{"compound": "Al₀.₀₆₂₅Ga₀.₉₃₇₅As₀.₃₁₂₅P₀.₆₈₇₅/InₓGa₁₋ₓP (x = 0.25), (110) orientation, at the in-plane lattice constant of In₀.₃₁₂₅Ga₀.₆₈₇₅As", "method": "ML-HSE06 + SOC", "remark": "this method failed a lab check", "hole barrier from the first layer into the second [eV]": 0.1}